Rough figures, taken from calculations and perturbed at random

Within approximate HSE06, Lu on Hf's site next to Y on Hf's site in monoclinic HfO2 (space group P21/c) (remark: the host may rearrange around Lu_Hf–Y_Hf(+1)) is found to have a transition level above valence band (+1/0) of 0.22 eV.